amorphous Si77Sc17La6 oxide
functional: ML-DFT-HSE06
remark: a learned potential made the glass
estimated bandgap energy with band tails included: 5.78 eV

amorphous silicon tantalum scandium oxide (Ta/(Si+Ta+Sc) = 0.22, Sc/(Si+Ta+Sc) = 0.16)
functional: ML-DFT-r2SCAN
remark: a learned potential made the glass
estimated bandgap energy with band tails included: 4.04 eV